Machine-learning estimates, not calculations

| Crystal | Method | Remark | Work of separation [J/m^2] |
|---|---|---|---|
| orthorhombic Y₄C₅(110) covered by tetragonal SrGa₄(103) | ML-r²SCAN+rVV10 | - | 1.47 |
| α-Pt₂Si(101) covered by fcc Cu(100) | ML-r²SCAN+rVV10 | - | 2.92 |
| Na(110) on GaN(10−10) (wurtzite structure) | ML-r²SCAN+rVV10 | this method failed its lab check | 1.07 |
| monoclinic SrNb₂O₆(010) covered by hexagonal CaP(10-10) | ML-r²SCAN+rVV10 | - | 1.2 |